Estimated by a model fitted to DFT

At the estimated HSE level, Ti on Y's site next to interstitial H in cubic Y2O3 (Ia-3) shows an E_b for Ti_{Y} (q = +1) + H_{i} (q = -1) ⇌ (Ti_{Y}-H_{i}) (q = 0) (positive = bound) of 0.76 eV.